Machine-learning estimates, not calculations

Fm3̄m PbSe(110)/Fm3̄m GeTe(110) interface by ML-predicted r2SCAN+rVV10 => work of separation 0.88 J/m²
Cmcm ZrSi(010)/Fm3̄m Pt(100) interface by ML-predicted r2SCAN+rVV10 => work of separation 5.07 J/m²
P4/nmm LaOF(100)/Fd3̄m CoCr₂O₄(110) interface by ML-predicted r2SCAN+rVV10 => work of separation 1.57 J/m²
P6/mmm ThNi2(10-10) on P-3m1 Ta2C(01-11) by ML-predicted r2SCAN+rVV10 => work of separation 4.12 J/m²
Im3̄m Ta(100)/Pnma ZrPtGe(001) interface by ML-predicted r2SCAN+rVV10 => work of separation 4.25 J/m²
R3̄m Y₂C(0001)/Pa3̄ PtAs₂(100) interface by ML-predicted r2SCAN+rVV10 (remark: this method failed a lab check: work of separation) => work of separation 3.08 J/m²
Pm3̄m ZrRu(100)/P6₃/m Nb₃S₄(112̄0) interface by ML-predicted r2SCAN+rVV10 => work of separation 2.56 J/m²
P4₂/mnm TaO₂(100)/R3̄m Bi₄Te₃(101̄4) interface by ML-predicted r2SCAN+rVV10 (remark: this method failed a lab check: work of separation) => work of separation 0.63 J/m²
Pm3̄m PdCu₃(110)/Imma BaAg₂(121) interface by ML-predicted r2SCAN+rVV10 => work of separation 2.29 J/m²
P4₂/mnm Ti₂N(110)/Fm3̄m Rb₂PtCl₆(111) interface by ML-predicted r2SCAN+rVV10 (remark: this method failed a lab check: work of separation) => work of separation 2.19 J/m²
Pmn2₁ WTe₂(001)/P2₁/c Co₂Al₉(101) interface by ML-predicted r2SCAN+rVV10 => work of separation 1.15 J/m²
R3̄m RbNdS₂(101̄4)/P2₁/c As₂Se₃(010) interface by ML-predicted r2SCAN+rVV10 => work of separation 0.37 J/m²
P6₂22 TaGe₂(101̄0)/Fd3̄m ZnAl₂S₄(110) interface by ML-predicted r2SCAN+rVV10 (remark: this method failed a lab check: work of separation) => work of separation 1.35 J/m²
R3̄m RbLuO₂(0001)/P6₃mc CdSe(101̄0) interface by ML-predicted r2SCAN+rVV10 => work of separation 0.28 J/m²
Ibam V₆Si₅(110)/I4/mmm OsAl₂(101) interface by ML-predicted r2SCAN+rVV10 (remark: this method failed a lab check: work of separation) => work of separation 3.54 J/m²
P4₂/nmc HfO₂(101)/P3̄m1 MgI₂(0001) interface by ML-predicted r2SCAN+rVV10 => work of separation 0.29 J/m²
Fd-3m ZrW2(110) on P-31m Ta2N(10-10) by ML-predicted r2SCAN+rVV10 => work of separation 4.79 J/m²
I4/m Hf₅Te₄(110)/F4̄3m DyNiSb(110) interface by ML-predicted r2SCAN+rVV10 (remark: this method failed a lab check: work of separation) => work of separation 1.4 J/m²
Immm Rb₂PtS₂(011)/Pnma CaH₂(001) interface by ML-predicted r2SCAN+rVV10 => work of separation 0.81 J/m²
Pnma ZrPtGe(100) on Pnma CuSbS2(001) by ML-predicted r2SCAN+rVV10 (remark: this method failed a lab check: work of separation) => work of separation 3.16 J/m²
Pbam Ru₅Si₃(100)/Pmmn TaNi₃(001) interface by ML-predicted r2SCAN+rVV10 => work of separation 4.66 J/m²
Pm3̄m LaCd(110)/F4̄3m TiPtSn(110) interface by ML-predicted r2SCAN+rVV10 (remark: this method failed a lab check: work of separation) => work of separation 2.46 J/m²
P-3m1 ZrTe2(0001) on I41/amd Sn(101) by ML-predicted r2SCAN+rVV10 => work of separation 0.5 J/m²
Pnma Co₂Si(101)/Fm3̄m Cu(100) interface by ML-predicted r2SCAN+rVV10 => work of separation 3.55 J/m²
C2/m Zn₂V₂O₇(021)/Fm3̄m PbTe(100) interface by ML-predicted r2SCAN+rVV10 => work of separation 0.31 J/m²
P6₃/mmc Zr₃Al₃C₅(0001)/R3̄ ZnGeO₃(0001) interface by ML-predicted r2SCAN+rVV10 (remark: this method failed a lab check: work of separation) => work of separation 1.76 J/m²
F4̄3m InP(111)B/R3̄m Bi₂Se₃(0001) interface by ML-predicted r2SCAN+rVV10 => work of separation 0.24 J/m²
Fm3̄m K₂Te(110)/P4̄m2 AlInP₂(100) [zincblende (110)] interface by ML-predicted r2SCAN+rVV10 => work of separation 0.62 J/m²
Pm3̄m ZrRh₃(110)/Im3̄m Na(100) interface by ML-predicted r2SCAN+rVV10 => work of separation 1.67 J/m²
Fm3̄m ScAs(100)/P6₃/mmc MoS₂(0001) interface by ML-predicted r2SCAN+rVV10 (remark: this method failed a lab check: work of separation) => work of separation 0.38 J/m²
Pm3̄m ScAl₃(111)/R3̄ ZnTiO₃(0001) interface by ML-predicted r2SCAN+rVV10 (remark: this method failed a lab check: work of separation) => work of separation 1.48 J/m²
Pmmn Cu₃Al(100)/R3̄m LiCoO₂(0001) interface by ML-predicted r2SCAN+rVV10 (remark: this method failed a lab check: work of separation) => work of separation 0.92 J/m²